Estimates for ideal, clean interfaces

surrogate r²SCAN+rVV10 run on hcp Er(0001) with a rutile IrO₂(101) overlayer finished: work of separation = 5.79 J/m²
surrogate r²SCAN+rVV10 run on tetragonal Cu₂S(101) with a tetragonal BaTiO₃(100) overlayer finished: work of separation = 0.73 J/m²
surrogate r²SCAN+rVV10 run on orthorhombic SrBi₂Ta₂O₉(100) with an orthorhombic SiS₂(110) overlayer finished: work of separation = 0.24 J/m²
surrogate r²SCAN+rVV10 run on scheelite-type CaZnF₄(001) with a rhombohedral Sb₂Te₃(0001) overlayer finished: work of separation = 0.27 J/m²
surrogate r²SCAN+rVV10 run on ScPO₄(100) covered by Ru(0001) (remark: this method failed a lab check: a work of adhesion's change between two substrates) finished: work of separation = 0.85 J/m²
surrogate r²SCAN+rVV10 run on hexagonal ZnO(10-10) with a hexagonal Mg(0001) overlayer (remark: this method failed a lab check: work of separation) finished: work of separation = 1.82 J/m²
surrogate r²SCAN+rVV10 run on orthorhombic PdGe(011) with a tetragonal Pd₄Se(100) overlayer finished: work of separation = 3.21 J/m²
surrogate r²SCAN+rVV10 run on TiAl-ended Ti₃AlC(111) covered by Cu₃Au(111) (remark: this method has passed no lab check, and failed one on pairs that react) finished: work of separation = 3.59 J/m²
surrogate r²SCAN+rVV10 run on P6/mmm MgB2(10-11) on Pm-3m PrCd(110) finished: work of separation = 2.08 J/m²
surrogate r²SCAN+rVV10 run on trigonal La₂O₃(01-11) with a cubic HoTl(110) overlayer (remark: this method failed a lab check: work of separation) finished: work of separation = 1.38 J/m²
surrogate r²SCAN+rVV10 run on cubic FeSi(100) with an orthorhombic Zr₃AlN(001) overlayer (remark: this method failed a lab check: work of separation) finished: work of separation = 3.9 J/m²
surrogate r²SCAN+rVV10 run on rhombohedral Ca₂PI(10-14) with a tetragonal AcOBr(001) overlayer finished: work of separation = 0.54 J/m²